# Properties predicted by machine learning for materials that may not exist (not calculations)

RbHgAlSe3 [P-42m, no. 111] / ML-r2SCAN / ΔH_f: -0.94 eV per atom
Ca4LaAsSe4 [I4/m, no. 87] / ML-r²SCAN+rVV10 / ΔH_f: -2.21 eV per atom
Co2Ge4I9F3 [C2/c, no. 15] / ML-r²SCAN+U / ΔH_f: -0.72 eV per atom
CaRhCl7 [P21/c, no. 14] / ML-r2SCAN / ΔH_f: -1.27 eV per atom